compound & method & remark & energy of formation [eV per atom] \\
\hline
a-S62As19Ge19 & ML-r²SCAN+D3 & a learned potential made the glass & -0.19 \\
amorphous Se67Mg27Y6 oxide & ML-r2SCAN & a learned potential made the glass & -1.93 \\